Please note that all values here are machine-learned estimates of the indicated method's results, not actual calculations or measurements. Some random noise has been added.

In the case of one In atom in place of a host Si atom at the Si(111) face beneath a layer of Al (fcc) (remark: an idealized interface), the dopant segregation energy from surrogate DFT (r2SCAN) is -1.09 eV.
In the surrogate DFT (r2SCAN) description of substitutional C at the buried interface of a-HfTiO4-covered Si(100) (remark: an idealized interface; a learned potential made the glass), the dopant segregation energy (positive if the dopant prefers the semiconductor interior to every interface site) is about -1.0 eV.
With surrogate DFT (r2SCAN), the segregation energy per atom (most stable interface position minus a position inside the semiconductor) for an interface between a-Tm0.9Zn0.1O1.45 and Ge(100) containing a substitutional B atom (remark: an idealized interface; a learned potential made the glass) is about -3.76 eV.
For the Zn_Si substitutional defect placed at the ZrGe2-on-SiGe(110) interface (remark: an idealized interface), the energy of segregation (dopant at the optimal interface site minus dopant in the semiconductor) expected from surrogate DFT (r2SCAN) is about -0.8 eV.
